Approximate values from a learned model for real and hypothetical materials (not first-principles results)

ML-r2SCAN+rVV10 gives Pmn21 WTe2(001) on Ibam SiS2(100) (remark: this method failed a lab check) an ideal work of separation of 0.18 J/m2. ML-HSE predicts that thallium indium diselenide (TlInSe2) (I4/mcm) has an ε_inf of 8.3. ML-r2SCAN+rVV10 with HSE06 band edges predicts that F-43m Li2AgSb(110) on P41212 MgAs4(100) has a valence band step from MgAs4 to Li2AgSb of 1.10 eV. ML-r2SCAN+rVV10 gives MnRu11O48 (P1) a shear elastic modulus of 9.3 GPa. ML-r2SCAN with HSE06 band edges gives Hf on Ta's site in Sr2ScTaO6 (P21/c) (in the growth that favours it most) (remark: further charges may be stable) a formation energy with the Fermi level at midgap of -0.63 eV. ML-r²SCAN predicts that the (121) surface of IrSi2 (Imma) has an electron work function of 4.91 eV. ML-RPBE predicts that the (100) surface of Cu2Cr3HfS8 (Pmna) has a RPBE adsorption energy of H of -0.24 eV. ML-r²SCAN predicts that Na6CaBr8 (Fm-3m) has a lattice contribution to the thermal conductivity at 300 K (directional average, single isotope per element, r2SCAN + BTE) of 1.03 W m⁻¹ K⁻¹.